Estimates, from a fitted model

Columns: ML-estimated band-gap energy [eV]; ML-estimated modulus of compression [GPa]; ML-estimated atomic volume [Å³]; ML-estimated thermal conductivity κ [W/(m K)]
Rb3Na0.25H0.75Mo2O8 4.44 26 18.1 1.20
RuP1.2Sb0.8 0.64 150 16.9 14.7
MgCu1.6Ca0.4O3 1.42 120 10.5 3.56
In0.02Ga0.98As 1.38 73 23 21.7
Pr(BiSe2)2 0.49 49 28 0.69
Cu1.51Ag0.49ZnSnS4 1.49 67 21 1.93
P21/c Bi2Te2O9 2.83 90 13.3 2.77
In2Fe2O5 1.86 160 12.1 6.8
Cu0.8O0.2MnC4N4 3.88 40 17.2 3.62
Al0.72In0.3As0.28P0.7 2.25 78 22 11.2
CsScS2 3.18 50 26 1.78
Cs3Sb0.68Bi1.32Cl9 2.85 15 33 0.300
Sr3Pr2B3.4Ho0.6O12 5.62 100 13.2 1.53
ZnGa2GeP4 2.07 80 20 27.7
Ba0.95Sr0.05Te 3.24 33 42 3.09
Pb0.9Li0.1S 1.02 44 26 0.80